Task: estimate the ML-r2SCAN+rVV10 result for the ThNBr homobilayer (parent space group 59) (remark: this method failed a lab check).
Answer: energy per unit area required to separate the layers 0.368 J m-2

Task: estimate the ML-r2SCAN result for Cs3NaCa4Pt4O14 (space group P21/c).
Answer: conduction-band effective mass 4.8 mₑ

Q: What does ML-HSE06 give for NiTaS2 (space group P2_1/c)?
A: The estimated E_gap is 0.00 eV.

Q: What does ML-r2SCAN+rVV10 with HSE06 band edges give for a L10 NbIr(101) contact on tetragonal zinc cyanamide (110) (remark: this method failed a lab check)?
A: The Schottky barrier height for electrons is 2.37 eV.